These calculated values have been blurred a little, so none is exact.

The approximate r²SCAN prediction for the segregation energy per defect of a Σ19(331) grain boundary in Rh, second form, with O for its tight atom is about -1.3 eV.
Within the approximate HSE06 approximation, the metastable (0/-) defect level above the top of the valence band for O_As in ZB gallium monoarsenide (remark: the host may rearrange around O_As(-1)) takes the value 0.78 eV.
The 3D migration energy barrier Em that approximate HSE06 assigns to migration of the In interstitial in gallium(III) antimonide (F4̄3m, cubic, zinc-blende, charge state +1) is about 1.10 eV.
If approximate HSE06 is used for a La_Hf-W_Hf pair in ordered Hf₀.₅Zr₀.₅O₂ (Pc, monoclinic, atomically ordered alloy), the resulting Eb ((La_Hf-W_Hf)⁻ formed from La_Hf⁻ + W_Hf⁰, isolated defects minus complex) is about 0.17 eV.
Estimated change in electron Schottky barrier height for sample 4 of the a-Ti₀.₅₀(Si,Ge)0.50/Si₀.₅Ge₀.₅ contact stack with P in place of Ge in the film (site 3, coordination shell of 4 Ti, 2 Ge and 1 Si) (approximate r2SCAN (Ansatz, unrelaxed)): 0.01 eV.
The approximate r²SCAN prediction for the energy at the top of the highest solute-atom jump of vacancy-mediated Ca diffusion on the Al sublattice in aluminium nitride (P6₃mc, hexagonal, wurtzite, charge state -4) (remark: The guest and the vacancy have formal charges of one sign, so they may repel, and be kept together only by the definition) is 0.60 eV.
According to approximate r²SCAN, the Eb ((S_As-Sn_Ga)²⁺ formed from S_As⁺ + Sn_Ga⁺, isolated defects minus complex) for S on As's site next to Sn on Ga's site in zinc-blende GaAs (F-43m) equals -0.25 eV.
The predicted Eb (neutral defects, isolated defects minus complex) for an Al_Hf-Ti_Hf pair in ferroelectric orthorhombic hafnium(IV) oxide, using approximate HSE06, is about 0.21 eV.
For N on C's site next to N on C's site in 4H-SiC (P63mc), the approximate HSE06 Eb (neutral defects, isolated defects minus complex) is -0.24 eV.
Note on vacancy-mediated As diffusion on the N sublattice in gallium mononitride (P6₃mc, hexagonal, wurtzite, charge state +1): energy at the top of the highest solute-atom jump with approximate r²SCAN is about 2.68 eV.
The E_seg (bulk → site) for the Si₀.₅Ge₀.₅/amorphous Ti₀.₅₀(Si,Ge)0.50 contact (sample 3) with Ge replaced by P at site 4 of layer 1 (nearest neighbours: 2 Ti, 4 Ge), according to approximate r2SCAN (VASP, relaxed), is -0.8 eV.
In the approximate r2SCAN+rVV10 with HSE06 band edges description of monolayer PtSe₂ stacked on monolayer WS₂, the conduction band discontinuity ΔEc (positive if higher in PtSe₂) is -0.6 eV.
The approximate HSE06 value of the (0/-) defect level below the bottom of the conduction band for Ca on La's site in rhombohedral LaAlO3 (R-3c) is 5.10 eV.
For a system consisting of a C_O-Zr_Hf pair in monoclinic hafnium(IV) oxide, the approximate HSE06 (4+/3+) defect level above the top of the valence band is 2.0 eV.
The entry for an In_Hf-Zr_Hf pair in m-hafnium(IV) oxide records the approximate HSE06 Eb (neutral defects, isolated defects minus complex) as about 0.3 eV.
